Output of a DFT surrogate for known or invented materials

[ML-r2SCAN+rVV10 with HSE06 band edges] trigonal NaPt2S3 (P-3m1), Fe-on-Pt substitution (Fe_Pt) (remark: further charges may be stable): (0/-1) charge transition level above the VBM = 1.52 eV
[ML-HSE06] trigonal tin(IV) sulfide (P-3m1), Al-on-Sn substitution (Al_Sn) (remark: further charges may be stable): (0/-1) charge transition level above the VBM = 0.63 eV
[ML-r2SCAN with HSE06 band edges] tetragonal Mg6Al7IrS16 (I4122), Al monovacancy (V_Al) (remark: further charges may be stable): (0/-1) charge transition level above the VBM = 0.76 eV
[ML-r2SCAN+rVV10 with HSE06 band edges] orthorhombic BaLaAuTeSe2 (Cmcm), Zr-on-La substitution (Zr_La) (remark: further charges may be stable): (0/-1) charge transition level above the VBM = 1.60 eV
[ML-r2SCAN with HSE06 band edges] triclinic BaMg2Si3O9 (P-1), Co-on-Mg substitution (Co_Mg) (remark: further charges may be stable): (0/-1) charge transition level above the VBM = 5.57 eV
[ML-DD-RSH-CAM] orthorhombic silver metagermanate (P212121), C-on-O substitution (C_O) (remark: further charges may be stable): (0/-1) charge transition level above the VBM = 1.84 eV
[ML-HSE06] BaZn2As2 (P-3m1), As vacancy (remark: further charges may be stable): (0/-1) charge transition level above the VBM = 0.76 eV
[ML-r2SCAN with HSE06 band edges] Ba3RuH6O (P-1), Sb on H's site (remark: further charges may be stable): (0/-1) charge transition level above the VBM = 2.25 eV
[ML-HSE06] tetragonal zinc difluoride (P42/mnm), S-on-F substitution (S_F) (remark: further charges may be stable): (0/-1) charge transition level above the VBM = 3.55 eV
[ML-HSE06] monoclinic YZr2Pt2AuSb4 (Cc), Pd-on-Zr substitution (Pd_Zr) (remark: further charges may be stable): (0/-1) charge transition level above the VBM = 0.23 eV
[ML-r2SCAN with HSE06 band edges] tetragonal Mn5Sc2S8 (I-4m2), antisite Mn on the Sc sublattice (Mn_Sc) (remark: further charges may be stable): (0/-1) charge transition level above the VBM = 1.28 eV
[ML-r2SCAN with HSE06 band edges] orthorhombic CaSnS3 (Pnma), Al-on-Sn substitution (Al_Sn) (remark: further charges may be stable): (0/-1) charge transition level above the VBM = 0.33 eV
[ML-HSE06] cubic ordered In0.75Ga0.25As (P-43m), C-on-In substitution (C_In) (remark: further charges may be stable): (0/-1) charge transition level above the VBM = 0.65 eV
[ML-r2SCAN with HSE06 band edges] tetragonal BaSr2AlO4F (I4/mcm), N-on-O substitution (N_O) (remark: further charges may be stable): (0/-1) charge transition level above the VBM = 2.68 eV
[ML-r2SCAN+rVV10 with HSE06 band edges] monoclinic tin(IV) selenide (P21/c), vanadium-on-Se substitution (remark: further charges may be stable): (0/-1) charge transition level above the VBM = 1.53 eV
[ML-HSE06] monoclinic ordered LiGaTe0.5Se0.75S0.75 (C2), Se monovacancy (V_Se) (remark: further charges may be stable): (0/-1) charge transition level above the VBM = 2.41 eV
[ML-HSE06] orthorhombic KRb4InP4S13 (Fdd2), Mn-on-S substitution (Mn_S) (remark: further charges may be stable): (0/-1) charge transition level above the VBM = 2.49 eV
[ML-r2SCAN with HSE06 band edges] tetragonal zinc thiogallate (I-4), Li-on-Zn substitution (Li_Zn) (remark: further charges may be stable): (0/-1) charge transition level above the VBM = 0.58 eV
[ML-DD-RSH-CAM] orthorhombic strontium hafnium sulfide (Pnma), Al-on-Hf substitution (Al_Hf) (remark: further charges may be stable): (0/-1) charge transition level above the VBM = 0.41 eV
[ML-r2SCAN with HSE06 band edges] chalcopyrite BeGeAs2, Ti-on-Be substitution (Ti_Be) (remark: further charges may be stable): (0/-1) charge transition level above the VBM = 1.28 eV
[ML-DD-RSH-CAM] monoclinic barium germanate (C2/c), Sb-on-Ge substitution (Sb_Ge) (remark: further charges may be stable): (0/-1) charge transition level above the VBM = 5.30 eV
[ML-HSE06] monoclinic Ag2ZnAl2S5 (Cm), S monovacancy (V_S) (remark: further charges may be stable): (0/-1) charge transition level above the VBM = 1.98 eV
[ML-DD-RSH-CAM] monoclinic RaIn4Se7 (C2/c), Se monovacancy (V_Se) (remark: further charges may be stable): (0/-1) charge transition level above the VBM = 2.37 eV
[ML-r2SCAN with HSE06 band edges] orthorhombic Ge2ZnS3 (Pnma), Zn monovacancy (V_Zn) (remark: further charges may be stable): (0/-1) charge transition level above the VBM = 0.20 eV